Neural-network predictions for real and hypothetical materials (not simulated directly)

Compound  Symmetry  Theory  Mean plasma frequency [eV]
hexagonal lanthanum trialuminide (LaAl3)  P6_3/mmc  ML-r²SCAN, from the Fermi surface  3.58